Learned estimates of DFT results for materials that may not exist (not simulated directly).

## Ni4Cu3Zn2 in C2/m
ML-r²SCAN results
real part of the dielectric constant at a wavelength of 633 nm: -8.5

## Zn2PtSn in R3
ML-r²SCAN results
fraction of incident sunlight absorbed by an opaque specimen: 37.5 %